Output of a DFT surrogate (not simulated directly):

crystal	method	remark	interfacial cleavage energy [J/m2]
Mo(110) on Nb2C(01−12) (anti-CdI2 structure)	ML-r²SCAN+rVV10	this method failed a lab check	4.1
Ir(111) on Ga2O3(010) (β-gallia structure)	ML-r²SCAN+rVV10	this method failed a lab check	2.1
rhodium(111)/rhenium diboride (10−10) (rhenium diboride type)	ML-r²SCAN+rVV10	this method failed a lab check	5.2
yttrium(0001)/Zr-terminated zirconium diboride (0001) (aluminium diboride type)	ML-r²SCAN+rVV10	this method failed a lab check	3.0
scandium(0001)/vanadium carbide (110) (rock salt type)	ML-r²SCAN+rVV10	this method failed a lab check	5.1
ruthenium(0001)/B-terminated scandium diboride (11−21) (aluminium diboride type)	ML-r²SCAN+rVV10	this method failed a lab check	5.1
Cd(0001) on V-ended VB2(0001) (aluminium diboride structure)	ML-r²SCAN+rVV10	this method failed a lab check	3.0
Ag(111) on SiC(11−20) (4H structure)	ML-r²SCAN+rVV10	this method failed a lab check	1.9
barium(110)/C-terminated molybdenum monocarbide (0001) (tungsten carbide type)	ML-r²SCAN+rVV10	this method failed a lab check	3.2
antimony(0001)/Al-terminated Ti2AlC(0001) (211 MAX type)	ML-r²SCAN+rVV10	this method failed a lab check	0.8
CuPd(110)/pentatitanium trisilicide (10−10) (Mn5Si3 type)	ML-r²SCAN+rVV10	this method failed a lab check	4.0
chromium(110)/zinc fluoride (100) (rutile type)	ML-r²SCAN+rVV10	this method failed a lab check	1.7